MgSeS$_{4}$ (space group Cmcm), neutral Se-site vacancy, at the Se-rich extreme
functional: ML-r2SCAN
formation energy: 0.71 eV

Mg$_{2}$VN$_{3}$ (space group P$\bar{1}$), neutral N-site vacancy, at the N-rich extreme
functional: ML-r2SCAN
formation energy: 2.62 eV

Pr$_{2}$Sc$_{6}$In$_{3}$Cu$_{3}$Bi (space group R3m), neutral Cu-site vacancy, at the Cu-rich extreme
functional: ML-r2SCAN
formation energy: 0.94 eV

SrZnSnSe$_{4}$ (space group Ama2), neutral Se-site vacancy, at the Se-rich extreme
functional: ML-r²SCAN+rVV10
formation energy: 1.72 eV

W2Te3 (space group P21/m), neutral W vacancy, W-rich
functional: ML-r2SCAN
formation energy: 0.70 eV

MgSc$_{2}$Ga$_{4}$Se$_{4}$O$_{6}$ (space group P$\bar{3}$m1), neutral O-site vacancy, at the O-rich extreme
functional: ML-r2SCAN
formation energy: 5.02 eV

ErGaNiAs (space group Pm), neutral Ni-site vacancy, at the Ni-rich extreme
functional: ML-r2SCAN
formation energy: 0.96 eV

SrPt$_{2}$B (space group P6$_{2}$22), neutral Sr-site vacancy, at the Sr-rich extreme
functional: ML-r2SCAN
formation energy: 3.15 eV